MgIr2Se4 (C2/m) by ML-r2SCAN meta-GGA -> bulk modulus K 80 GPa
Al6Cr2Ni3Ag8Pd25 (I4/mmm) by ML-r2SCAN meta-GGA -> bulk modulus K 156 GPa
Al₂GaFeC₂O₂ (P1) by ML-r2SCAN meta-GGA -> bulk modulus K 165 GPa
CuNiSnS4 (P4/mmm) by ML-r2SCAN meta-GGA -> bulk modulus K 86 GPa
Mn₂Cr₃Fe₄Ge₃N₃ (I4/mcm) by ML-GGA-PBEsol -> bulk modulus K 239 GPa
Sr₂Pd₃PtSn₄ (P4̄m2) by ML-r2SCAN meta-GGA -> bulk modulus K 84 GPa
HoIr₄Sn₂ (Pnma) by ML-r2SCAN meta-GGA -> bulk modulus K 190 GPa
Cu2MoO5 (I41/amd) by ML-r2SCAN meta-GGA -> bulk modulus K 77 GPa
SnTl (Pm-3m) by ML-r2SCAN+rVV10 -> bulk modulus K 46 GPa
AuScW₂O₈ (C2/c) by ML-r2SCAN meta-GGA -> bulk modulus K 124 GPa
Mg₂As₂O₇ (C2/m) by ML-r2SCAN+U -> bulk modulus K 118 GPa
LiZrIrSi (F4̄3m) by ML-GGA-PBEsol -> bulk modulus K 175 GPa
Y₆SnAsRh (P2/m) by ML-r2SCAN+rVV10 -> bulk modulus K 64 GPa
NbAg₂Au₈ (C2/m) by ML-r2SCAN meta-GGA -> bulk modulus K 148 GPa
Sc₉Si₁₁Pd₃Ru₂ (P3m1) by ML-r2SCAN meta-GGA -> bulk modulus K 126 GPa
Hg₃Se₂S (P3̄m1) by ML-r2SCAN+rVV10 -> bulk modulus K 47 GPa
AgBPdPt₇Rh (P4/mmm) by ML-r2SCAN meta-GGA -> bulk modulus K 230 GPa
Nb₂Hf₄TaN₈ (I4/mcm) by ML-r2SCAN meta-GGA -> bulk modulus K 289 GPa
CaY₂SiN (P4/mmm) by ML-r2SCAN meta-GGA -> bulk modulus K 90 GPa
Ca₃Mg₃Zn (P2₁/m) by ML-r2SCAN meta-GGA -> bulk modulus K 28 GPa
Mg8RhLa2 (C2/m) by ML-r2SCAN meta-GGA -> bulk modulus K 40 GPa
BeH₂ (P4₂/nmc) by ML-r2SCAN+rVV10 -> bulk modulus K 37 GPa
RuIr₂Zn (P6̄m2) by ML-r2SCAN meta-GGA -> bulk modulus K 283 GPa
TbFe4Co6Ge4 (P-1) by ML-r2SCAN meta-GGA -> bulk modulus K 153 GPa
LaPd₂Al₂ (P4/nmm) by ML-r2SCAN meta-GGA -> bulk modulus K 104 GPa
LaGd₃Y₄H₈O₈ (C2/m) by ML-GGA-PBEsol -> bulk modulus K 118 GPa
TaRh₃ (P6₃/mmc) by ML-r2SCAN meta-GGA -> bulk modulus K 289 GPa
Ba₁₀Sr₅In₃Sb₁₂ (P4/mmm) by ML-r2SCAN meta-GGA -> bulk modulus K 32 GPa
GaRhSi (I4mm) by ML-r2SCAN meta-GGA -> bulk modulus K 164 GPa
ZrMn (Pm3̄m) by ML-r2SCAN meta-GGA -> bulk modulus K 74 GPa
La₂CoAg (Amm2) by ML-r2SCAN meta-GGA -> bulk modulus K 46 GPa
Cs₂Ag₃ (Pbcm) by ML-GGA-PBEsol -> bulk modulus K 19 GPa